Neural-network predictions:

| Crystal | Space group | System | Functional | Phonon thermal conductivity of the isotopically pure crystal [W m-1 K-1] |
|---|---|---|---|---|
| SrRa₄F₁₀ | I4/m | 300 K | ML-r2SCAN | 3 |